Within ML-r2SCAN meta-GGA, orthorhombic La2PtSi3 [Fmmm, No. 69] is found to have an unscreened plasma frequency of 2.75 eV.
Within ML-r2SCAN+rVV10, La2Ce2Ni4Ag [R-3m] is found to have an unscreened plasma frequency of 2.50 eV.
orthorhombic LaPt2Mg10 [Fmmm, No. 69] was studied in ML-r2SCAN meta-GGA, where its unscreened plasma frequency equals 3.96 eV.
tetragonal Hf4AgRu3 [P4/mmm, No. 123] was studied in ML-r2SCAN meta-GGA, where its unscreened plasma frequency equals 3.61 eV.
Within ML-r2SCAN meta-GGA, tetragonal Li8Ga8FeNiSn7Ru7 [P4/mmm, No. 123] is found to have an unscreened plasma frequency of 3.05 eV.
rhombohedral Ni2MnFe3(PO4)6 [R3, No. 146] was studied in ML-r2SCAN+U, where its unscreened plasma frequency equals 0.70 eV.
monoclinic SrMg2O2 [C2/m, No. 12] was studied in ML-r2SCAN meta-GGA, where its unscreened plasma frequency equals 2.91 eV.
orthorhombic Y2Pt5Au3 [Ibam, No. 72] was studied in ML-r2SCAN meta-GGA, where its unscreened plasma frequency equals 3.07 eV.
Within ML-r2SCAN meta-GGA, hexagonal Gd21Ti6Pt9Rh4 [P-6m2, No. 187] is found to have an unscreened plasma frequency of 1.68 eV.
Within ML-r2SCAN meta-GGA, monoclinic Ba8Rh3Ag2 [C2/m, No. 12] is found to have an unscreened plasma frequency of 1.80 eV.
Fr2AgCrCa4 [Fddd] was studied in ML-r2SCAN+rVV10, where its unscreened plasma frequency equals 1.91 eV.
Within ML-r2SCAN meta-GGA, CaAuRh [P4/nmm] is found to have an unscreened plasma frequency of 3.58 eV.
cubic ZrCuIrGa [F-43m, No. 216] was studied in ML-r2SCAN meta-GGA, where its unscreened plasma frequency equals 4.25 eV.
orthorhombic Ba2PtZn3 [Fmmm, No. 69] was studied in ML-r2SCAN meta-GGA, where its unscreened plasma frequency equals 3.92 eV.
Within ML-r2SCAN meta-GGA, tetragonal W2Mo2Re [I4/mmm, No. 139] is found to have an unscreened plasma frequency of 6.70 eV.
Within ML-r2SCAN meta-GGA, orthorhombic CaMg6Zn6 [Immm, No. 71] is found to have an unscreened plasma frequency of 5.40 eV.